Estimates, from a fitted model

Columns: ML-estimated band gap [eV]; ML-estimated point of fusion [K]; ML-estimated static relative permittivity
Sr3SiS0.4Sb2Se7.6: 1.43, 1133, 23
barium yttrium sulfide (BaY2S4): 2.95, 1970, 13
Cl1 Cr1 S1 (Pmmn): 1.65, 1118, 9
In3 Se6 Y1: 1.27, 1262, 18
N10 Nb1 P3 Zn5: 3.13, 1642, 11
Ga0.47In0.53As0.76Sb0.24 (F-43m): 0.51, 1078, 15
Fe2 O8 Si1 Tb2: 2.35, 1757, 17
Ba2 Cu2 O2 S2 Zn1: 2.59, 1485, 18
LiVS1.92Te0.08: 0.79, 1465, 16
Bi2Se2.8S0.2: 0.51, 959, 90
rubidium europium oxide (RbEu3O4): 1.71, 2014, 19
Br9 Sb2 Tl3: 2.43, 634, 24
Nb2 S11 Sr5: 1.96, 1561, 16
Bi1 Cs2 P2 S7: 2.11, 895, 13
barium zinc rhenium sulfide (BaZnReS4) (Ama2): 1.65, 1365, 11
Tl3Ag7Bi2I16: 1.84, 623, 14
Ba1 Ge1 Se2 (P2_1/c): 1.90, 1250, 15
aluminum indium phosphide (Al0.07In0.93P): 1.53, 1265, 12
Cu1 Pb1 S5 Sc1 Yb1: 1.25, 1443, 25
Sn0.83Ge0.17S: 1.28, 947, 30
K2NaAlAs2: 1.45, 1067, 12
Gd2Cu0.99Cd0.01O4: 1.45, 1958, 16
In2Se2.8S0.2: 1.70, 1140, 14
Ba3 Bi1 Br3 O3: 3.43, 1338, 12
Ga0.9B0.1N: 3.51, 1989, 10
calcium lanthanum niobium oxide (Ca3LaNb3O12): 4.27, 1842, 34
potassium terbium silver sulfide (KTb2AgS4): 2.26, 1546, 13
Ba1 N2 Zn2 (P-3m1): 1.48, 1470, 31
TlMnPSe4: 1.88, 869, 14
P1 Rh1 S1: 1.38, 1758, 18
Ba1.812I0.6H2.618Br0.4: 3.10, 1111, 10
KInSiS4: 3.39, 1093, 9